Estimates only: a machine-learned model predicted what each named method would give, and no value below is a calculation or measurement. Some random noise has been added.

As for the Bᵢ-Auᵢ complex in zircon-type ZrSiO₄, the pair binding energy for neutral pair from neutral constituents (positive = bound) with ML-estimated HSE06 comes out at 2.2 eV.
The binding energy (positive if they attract) (between neutral defects) for a pair made of a hafnium vacancy and a tungsten-for-hafnium substitution in m-HfO2, according to ML-estimated HSE06, is 2.8 eV.
The value we adopt for the ML-estimated HSE06 binding energy (positive if they attract) (between neutral defects) of a Te_{N}-In_{Si} pair in β-trisilicon tetranitride (P6_3/m) is about 4.37 eV.
The table lists the ML-estimated HSE06 binding energy (positive if they attract) (between neutral defects) for Zrᵢ-Ruᵢ in 3C-SiC as 3.2 eV.
Evaluating the E<sub>bind</sub> (neutral defects, > 0 is attractive) for Ag on W's site next to interstitial H in 2H-WSe2 (P63/mmc) with ML-estimated HSE06 gives about 1.37 eV.
The pairing energy (positive = bound) for neutral defects that ML-estimated HSE06 assigns to Nb on Ga's site next to interstitial F in CuAu-I ordered InGaAs2 (P-4m2, an ordered alloy) is about 1.91 eV.
The ML-estimated HSE06 result for the binding energy (isolated defects minus complex) for neutral pair from neutral constituents of a Re–W defect pair (Re_{C}–W_{C}) in diamond (C) is about 1.3 eV.
Evaluating the E_bind (positive = bound) for neutral defects for As on Sb's site next to interstitial Fe in zinc-blende GaSb (F-43m) with ML-estimated HSE06 gives about 0.4 eV.
ML-estimated HSE06 predicts the association energy (isolated defects minus complex) for neutral pair from neutral constituents for a vacancy of O next to Y on Si's site in α-quartz SiO2 (P3221) to be 3.89 eV.
If ML-estimated HSE06 is used for As on W's site next to interstitial W in 2H-WS2 (P63/mmc), the resulting binding energy (positive if they attract) (between neutral defects) is 2.7 eV.
The ML-estimated HSE06 data give the association energy (positive if bound) for neutral defects for interstitial Mo next to interstitial Nb in ceria (CeO2) (Fm-3m) as 0.5 eV.
ML-estimated HSE06 pair binding energy (neutral charge states, negative if unbound) for the nearest-neighbour configuration of a single hafnium atom replacing Mo and one lanthanum atom in place of a host Mo atom in 1L-MoSe2: about 0.85 eV.
In this work, the binding energy (neutral defects, positive if bound) for P on In's site next to interstitial O in InGaZnO4 (P2/m, an ordered alloy) at the ML-estimated HSE06 level is 3.09 eV.
Density functional theory with ML-estimated HSE06 puts the association energy for neutral pair from neutral constituents (positive = bound) for the Te–Bi complex (Te_O–Bi_O) in ferroelectric orthorhombic hafnium oxide at about 1.9 eV.
As for Zr on Ga's site next to interstitial Ta in zinc-blende GaSb (F-43m), the binding energy (neutral defects, > 0 is attractive) with ML-estimated HSE06 comes out at 1.2 eV.
